hexagonal niobium gallium carbide (P6_3/mmc), Nb vacancy diffusion, path: the easiest by ML-r2SCAN on a learned potential's paths => E_m 3.77 eV